Rough figures, taken from calculations and perturbed at random

According to approximate r²SCAN, migration of the Mo interstitial in anatase TiO₂ in I4₁/amd (net charge +6) has a migration barrier (in all three dimensions) of 2.44 eV.
According to approximate r²SCAN, migration of the Sb interstitial in zinc-blende ZnS in F4̄3m (singly negative) (remark: In r2SCAN a form with the displaced host atom further from the guest, or the host further rearranged, lies up to 0.2 eV below the lowest compact form) has a migration barrier (in all three dimensions) of 0.35 eV.
According to approximate HSE, Sc-vacancy-assisted migration of Sc-site Mg in bixbyite Sc₂O₃ in Ia3̄ (net charge -4) (remark: The guest and the vacancy have formal charges of one sign, so they may repel, and be kept together only by the definition) has a migration barrier (in all three dimensions) of 2.74 eV.
At the approximate HSE level, migration of the Ni interstitial in rhombohedral LaAlO₃ in R3̄c (doubly positive) (remark: At the highest saddle the closed shell isn't the lowest electronic state; If the spin changes on the way, to 2 unpaired electrons, the barrier in r2SCAN could be as low as 2.36 eV; If the spin changes on the way, to 2 unpaired electrons, the barrier in HSE06 could be as low as 2.08 eV) shows a migration barrier (along [1 2 -1]) of 3.45 eV.